A fitted model's guesses for possibly hypothetical materials (not calculations).

With ML-DFT-HSE06, we obtain for a (100)-oriented ZnAlAsS surface [Pmm2] (from the bulk band edges) an ionization potential (IP) of 5.68 eV.
Calculations on InAl$_{2}$N$_{3}$ [Cmc2$_{1}$] with ML-r2SCANh yield a static dielectric constant κ of 9.2.
With ML-DFT-r2SCAN, we obtain for Ca$_{2}$Mn$_{2}$Ir$_{4}$Pd [P4mm] an intrinsic resistivity at 300 K of 42.5 μΩ-cm.
Calculations on Ti6C3O2 [C2/m] with ML-DFT-HSE06 yield an estimated E$_{gap}$ of 0.00 eV.
Calculations on paired Sc-on-Ti and Ti-on-Sc antisites in Ag$_{2}$Sc$_{2}$TiSe$_{6}$ [P$\bar{3}$1m] (charge: 0) with ML-DFT-r2SCAN yield a formation energy of a close antisite pair of 0.19 eV.
Calculations on LaAl4Ga3W4O24 [P63/mmc] with ML-DFT-r2SCAN yield an effective mass of electrons of 3.1 mₑ.
With ML-DFT-r2SCAN, we obtain for Ti$_{5}$N$_{6}$ [Cmc2$_{1}$] an intraband plasma frequency of 2.61 eV.
With ML-DFT-r2SCAN, we obtain for CuZn6Si4 [P-6m2] a G of 24.6 GPa.